Estimates, from a fitted model

compound | ML-estimated band gap E_g [electron-volts]
Cd0.8Ni0.2S 1.88
Sb5Se6 0.78
Al5C3P 2.12
SnCrSe3 0.68
ZnCu3(OCl2)2 2.24
Pt0.9409Ba0.0291Se2 0.99
Cs2PtP0.12I5.88 [Fm-3m] 1.31
CoY2MnO5 2.28
Ag2CdSiSe4 2.01
Ti0.75Cr0.25BrS0.43 1.04
Mg0.9Ba0.1In2Se4 2.01
SrSnN2 [R-3m] 1.90
KFePHO5 2.44
Cs2AgBi0.06Sb0.94Br6 2.14
Sc2SiTe5 0.68
SrWSe4 1.56
K2Bi4O7 2.71
CsPbI0.5Br2.5 2.28
BaAu2Se0.4S1.6 2.30
La2Fe2I0.08Cl0.92O9 2.53
Lu2.1Dy0.9GaFeS7 1.47
CsRb(PS4)2 3.01
TlNbS3 0.87
LaPSe4 2.18